Estimates from a network trained on simulations for known or invented materials

At the ML-r2SCAN, quasi-harmonic to first order level, Mn3Cr3Fe2Te10Pt2 (space group C2/m) shows a r2SCAN-calculated average linear thermal expansivity at T = 300 K of 13.6 ppm/°C.
According to ML-r2SCAN, quasi-harmonic to first order, Pu2AlSi2 (space group P4/mbm) has a r2SCAN-calculated average linear thermal expansivity at T = 300 K of 11.8 ppm/°C.
At the ML-r²SCAN level, Al2TiO5 (space group P-1) shows an average linear thermal expansion coefficient at 300 K of 6.2 ppm/°C.
At the ML-r²SCAN level, LaIn2Sb (space group P4/mmm) shows an average linear thermal expansion coefficient at 300 K of 18.5 ppm/°C.
According to ML-r²SCAN, In6MoO12 (space group R-3) has an average linear thermal expansion coefficient at 300 K of 9.5 ppm/°C.
At the ML-r²SCAN level, Tb2O3 (space group C2/m) shows an average linear thermal expansion coefficient at 300 K of 8.0 ppm/°C.
According to ML-r2SCAN, quasi-harmonic to first order, ReFeAlSi2 (space group I4mm) has a r2SCAN-calculated average linear thermal expansivity at T = 300 K of 7.0 ppm/°C.
At the ML-r2SCAN, quasi-harmonic to first order level, Ba4Nb24Sn6Ge25 (space group P-4) shows a r2SCAN-calculated average linear thermal expansivity at T = 300 K of 8.4 ppm/°C.